ML-HSE06 hybrid DFT gives trigonal Rb$_{16}$K$_7$InRh$_8$Cl$_{48}$ (P$\bar{3}$m1, #164) an estimated direct gap E$_g$^dir of 2.85 eV.

ML-GW (G₀W₀@r2SCAN) predicts that rhombohedral HgCdS$_2$ (R$\bar{3}$m, #166) has an estimated direct gap E$_g$^dir of 2.25 eV.